Formula & Symmetry & Functional & Result \\
\hline
C2 Mg1 Rb2 Se3 Te3 & P2$_1$/c, no. 14 & ML-r2SCAN+rVV10 & second-order elastic constant C$_{11}$ 28 GPa \\
Al4 P4 S1 Zn1 & R3m, no. 160 & ML-r2SCAN+rVV10 and r2SCAN & largest electromechanical coupling k_t² 0.04 % \\
Cs3 Li1 O6 Pb2 & C2/m, no. 12 & ML-HSE06 hybrid DFT & predicted E$_{gap}$ with SO coupling 2.58 eV \\
Mn3Cr3O8 & C2/m & ML-r2SCAN+U and HSE06 & infrared intensity I$_{IR}$ of the strongest IR-active phonon 2018 km/mol \\